Estimated by a model fitted to DFT

surrogate r2SCAN+rVV10 gives the cubic ScPd3 (111)/cubic PaIr3 (111) interface a W_sep of 4.53 J/m2.

surrogate r2SCAN+rVV10 predicts that P63/mmc Tc(0001) on P42/mnm ZnF2(100) (remark: this method failed a lab check: work of separation) has a W_sep of 1.03 J/m2.

surrogate r2SCAN+rVV10 predicts that Nb (110) bonded to tungsten carbide-structured TaN (10−10) (remark: this method has passed no lab check, and failed one on pairs that react) has a W_sep of 3.84 J/m2.

surrogate r2SCAN+rVV10 predicts that the orthorhombic MgB7 (001)/rhombohedral CuInO2 (01-12) interface has a W_sep of 2.65 J/m2.

surrogate r2SCAN+rVV10 predicts that Im-3m V(100) on I4/mmm In(110) has a W_sep of 2.93 J/m2.

surrogate r2SCAN+rVV10 gives the cubic KF (100)/orthorhombic YCuS2 (100) interface a W_sep of 0.49 J/m2.

surrogate r2SCAN+rVV10 predicts that the orthorhombic RuSb2 (110)/orthorhombic LaScO3 (100) interface has a W_sep of 0.68 J/m2.

surrogate r2SCAN+rVV10 predicts that the orthorhombic LaFeO3 (110)/rhombohedral CaSnO3 (0001) interface has a W_sep of 1.4 J/m2.